Formula  Symmetry  Theory  −ε′/ε″ (633 nm)
LiAl6Zn2In3  P4/mmm  ML-r2SCAN  1.40
MgCoRhAl  F$\bar{4}$3m, #216  ML-r2SCAN  0.44
Sc4Ir3In  R-3m  ML-r2SCAN  0.38
EuCrIn$_8$PtRh$_5$  P4/mmm, #123  ML-r2SCAN  0.13
CsCu$_4$  Fmmm, #69  ML-r2SCAN  0.59
Ca$_4$Ag$_3$Au  Pmm2, #25  ML-r2SCAN  0.95
Rh$_3$BiZn$_2$  P4/mmm, #123  ML-r2SCAN  0.05
PuSn$_3$Te$_2$  P$\bar{3}$m1, #164  ML-r²SCAN+rVV10  0.08
MnNi$_7$P$_2$  I4/mmm, #139  ML-r2SCAN  0.16
Y$_2$Rh$_4$AuW$_3$  P$\bar{4}$m2, #115  ML-r2SCAN  0.01
Rh6In3Sn2P2  P-62m  ML-r2SCAN  0.09
Ba$_2$Ag$_2$In$_3$  C2/m, #12  ML-r2SCAN  0.39